Estimates from a network trained on simulations (not first-principles results):

[ML-DFT-r2SCAN] Tl impurity in Ta at T = 600 K: Gibbs free energy of grain boundary segregation = -0.5 eV
[ML-DFT-r2SCAN] Hg impurity in Pt at T = 500 K: Gibbs free energy of grain boundary segregation = -0.4 eV
[ML-DFT-r2SCAN] H in Mo at 650 K: Gibbs free energy of grain boundary segregation = -0.8 eV
[ML-DFT-r2SCAN] Br impurity in Pt at T = 850 K: Gibbs free energy of grain boundary segregation = -0.9 eV
[ML-DFT-r2SCAN] La impurity in Co at T = 600 K: Gibbs free energy of grain boundary segregation = -2.0 eV
[ML-DFT-r2SCAN] Ta impurity in Pd at T = 750 K: Gibbs free energy of grain boundary segregation = 0.0 eV
[ML-DFT-r2SCAN] Sc impurity in Au at T = 450 K: Gibbs free energy of grain boundary segregation = -0.2 eV
[ML-DFT-r2SCAN] Ba impurity in Cu at T = 700 K: Gibbs free energy of grain boundary segregation = -2.3 eV
[ML-DFT-r2SCAN] W impurity in Al at T = 800 K: Gibbs free energy of grain boundary segregation = -0.3 eV
[ML-DFT-r2SCAN] V impurity in Al at T = 600 K: Gibbs free energy of grain boundary segregation = -0.2 eV
[ML-DFT-r2SCAN] Tc in Mo at 550 K: Gibbs free energy of grain boundary segregation = -0.4 eV
[ML-DFT-r2SCAN] Br impurity in Ru at T = 750 K: Gibbs free energy of grain boundary segregation = -1.6 eV
[ML-DFT-r2SCAN] Sr in hcp Co at 450 K: Gibbs free energy of grain boundary segregation = -1.9 eV
[ML-DFT-r2SCAN] C impurity in Rh at T = 600 K: Gibbs free energy of grain boundary segregation = -0.8 eV
[ML-DFT-r2SCAN] Zr dissolved in Co (hcp) at 750 K: Gibbs free energy of grain boundary segregation = -0.9 eV
[ML-DFT-r2SCAN] F impurity in Pt at T = 800 K: Gibbs free energy of grain boundary segregation = -0.6 eV
[ML-DFT-r2SCAN] Sr impurity in Pt at T = 550 K: Gibbs free energy of grain boundary segregation = -1.5 eV
[ML-DFT-r2SCAN] Y impurity in Cu at T = 750 K: Gibbs free energy of grain boundary segregation = -1.4 eV
[ML-DFT-r2SCAN] Be in Ni at 550 K: Gibbs free energy of grain boundary segregation = -0.4 eV
[ML-DFT-r2SCAN] O impurity in Pd at T = 700 K: Gibbs free energy of grain boundary segregation = -0.5 eV
[ML-DFT-r2SCAN] N impurity in Au at T = 400 K: Gibbs free energy of grain boundary segregation = -0.4 eV
[ML-DFT-r2SCAN] Rh impurity in Ni at T = 800 K: Gibbs free energy of grain boundary segregation = -0.2 eV
[ML-DFT-r2SCAN] Mn impurity in Al at T = 500 K: Gibbs free energy of grain boundary segregation = -0.1 eV
[ML-DFT-r2SCAN] Mg in Cu at 650 K: Gibbs free energy of grain boundary segregation = -0.5 eV
[ML-DFT-r2SCAN] Mn impurity in Co at T = 500 K: Gibbs free energy of grain boundary segregation = -0.3 eV
[ML-DFT-r2SCAN] Zr impurity in Ag at T = 900 K: Gibbs free energy of grain boundary segregation = -0.1 eV
[ML-DFT-r2SCAN] Bi impurity in W at T = 500 K: Gibbs free energy of grain boundary segregation = -2.3 eV
[ML-DFT-r2SCAN] Sr impurity in Pd at T = 800 K: Gibbs free energy of grain boundary segregation = -1.0 eV
[ML-DFT-r2SCAN] Se impurity in Cu at T = 400 K: Gibbs free energy of grain boundary segregation = -0.9 eV
[ML-DFT-r2SCAN] Rh dissolved in Co (hcp) at 700 K: Gibbs free energy of grain boundary segregation = -0.2 eV
[ML-DFT-r2SCAN] Ga impurity in Co at T = 900 K: Gibbs free energy of grain boundary segregation = -0.2 eV
[ML-DFT-r2SCAN] S impurity in Ir at T = 800 K: Gibbs free energy of grain boundary segregation = -1.8 eV